Task: estimate the ML-r²SCAN+rVV10 result for P(010) deposited on InGaAs2(001) [zincblende (100)], fit 2 (remark: this method failed a lab check).
Answer: work of separation per unit area 0.45 J/m²

Q: What does ML-r2SCAN meta-GGA give for Sr9Pb3Ag6Pt6Sb2S32 [R3]?
A: The heat of formation is -1.02 eV/atom.